Surrogate-model predictions

{"formula": "orthorhombic LaInO3 (001)/cubic SrF2 (110)", "xc": "ML-predicted r2SCAN+rVV10", "separation work [J/m²]": 1.06}
{"formula": "orthorhombic Ir2Si (100)/cubic CaO (100)", "xc": "ML-predicted r2SCAN+rVV10", "remark": "this method failed a lab check: work of separation", "separation work [J/m²]": 1.66}
{"formula": "delafossite PtCoO2 (0001)/cubic Sc4C3 (100)", "xc": "ML-predicted r2SCAN+rVV10", "remark": "this method failed a lab check: work of separation", "separation work [J/m²]": 4.26}
{"formula": "cubic DyH2 (111)/rhombohedral BiI3 (0001)", "xc": "ML-predicted r2SCAN+rVV10", "remark": "this method failed a lab check: work of separation", "separation work [J/m²]": 0.72}
{"formula": "P63/mmc Zn(0001) on P63/mmc InGaO3(0001)", "xc": "ML-predicted r2SCAN+rVV10", "remark": "this method failed a lab check: work of separation", "separation work [J/m²]": 0.88}
{"formula": "rock-salt InTe (110)/hexagonal ScB2 (10-11)", "xc": "ML-predicted r2SCAN+rVV10", "separation work [J/m²]": 1.83}
{"formula": "rock-salt InTe (110)/cubic GaSb (110)", "xc": "ML-predicted r2SCAN+rVV10", "remark": "this method failed a lab check: work of separation", "separation work [J/m²]": 0.8}
{"formula": "tetragonal YSi2 (001)/hexagonal TaSi2 (0001)", "xc": "ML-predicted r2SCAN+rVV10", "separation work [J/m²]": 2.79}
{"formula": "I4/mmm TiGa3(101) on Fm-3m SrF2(110)", "xc": "ML-predicted r2SCAN+rVV10", "remark": "this method failed a lab check: work of separation", "separation work [J/m²]": 0.38}
{"formula": "hexagonal MoTe2 (0001)/zinc-blende AlSb (110)", "xc": "ML-predicted r2SCAN+rVV10", "separation work [J/m²]": 0.2}
{"formula": "orthorhombic GaO2H (100)/cubic SrS (100)", "xc": "ML-predicted r2SCAN+rVV10", "separation work [J/m²]": 0.56}
{"formula": "WC-type MoP (0001)/C15 ZrW2 (111)", "xc": "ML-predicted r2SCAN+rVV10", "separation work [J/m²]": 6.72}
{"formula": "P4/mmm CoPt(001) on F-43m AlP(110)", "xc": "ML-predicted r2SCAN+rVV10", "remark": "this method failed a lab check: work of separation", "separation work [J/m²]": 3.05}
{"formula": "tetragonal Ni3P (101)/hexagonal TaS2 (0001)", "xc": "ML-predicted r2SCAN+rVV10", "separation work [J/m²]": 1.44}
{"formula": "In (101)/wolframite-type InTaO4 (010) stack", "xc": "ML-predicted r2SCAN+rVV10", "remark": "this method failed a lab check: a work of adhesion's change between two substrates", "ideal work of separation (W_sep) [J/m²]": 0.92}
{"formula": "anti-ThCr2Si2-type Gd2BiO2 (101)/orthorhombic FeAl6 (001)", "xc": "ML-predicted r2SCAN+rVV10", "separation work [J/m²]": 1.47}